non-crystalline Si0.72La0.28O0.762N0.732 / ML-r2SCAN+rVV10 (remark: a learned potential made the glass) / ρ: 4.1 g cm⁻³
a-Co41Fe22B37 / ML-r²SCAN (remark: a learned potential made the glass) / formation energy per atom: 0.0 eV per atom
Cl5KNOOs (space group P21/m), O monovacancy (V_O), under the most favorable growth conditions for the defect / ML-r2SCAN with HSE06 band edges (remark: further charges may be stable) / E_form (EF at midgap): 1.6 eV
TiN(100)/single-layer α-In2Se3 (tetrahedral In down) contact / ML-r2SCAN+rVV10 with HSE06 band edges (remark: this method failed a lab check) / Schottky barrier height for electrons: -0.1 eV
AsPrSe (space group P4/nmm) / ML-r²SCAN (remark: 4f levels left out) / estimated E_gap: 0.0 eV
non-crystalline In26Sr19S55 / ML-r2SCAN+rVV10 (remark: a learned potential made the glass) / formation energy per atom: -1.2 eV per atom
C2LaO6Rb (space group Pmc21) / ML-r²SCAN / ε∞: 2.8
Mg3Sb2 (space group P-3m1), Sb vacancy, in the growth that favours it most / ML-r2SCAN with HSE06 band edges (remark: further charges may be stable) / E_form (EF at midgap): 1.2 eV
Ti2ON (space group R-3m) / ML-r2SCAN+rVV10 / estimated E_gap: 0.0 eV
Fe4O6Pt (space group R-3c) / ML-GW (G0W0@r2SCAN) / estimated E_gap: 1.2 eV
amorphous Nb31Se20S29Te20 / ML-r²SCAN (remark: a learned potential made the glass) / static dielectric constant: 19
amorphous Te50In31Zn19 oxide / ML-r2SCAN+rVV10 (remark: a learned potential made the glass) / ρ: 5.9 g cm⁻³
Li2NdCuOSe2 (space group P4/nmm) / ML-r2SCANh / ε∞: 5.8
non-crystalline Si66C16N18 (at.%, ρ = 2.502 g/cm³) / ML-r2SCAN+rVV10 (remark: a learned potential made the glass) / Young modulus: 163 GPa
NpO12Sc2Sm2Y2(010) slab (space group Cc), from the bulk band edges / ML-r²SCAN (remark: 4f levels left out) / VBM depth below vacuum: 5.5 eV
In4PtSc5 (space group P4/mmm) / ML-r²SCAN / K0: 80 GPa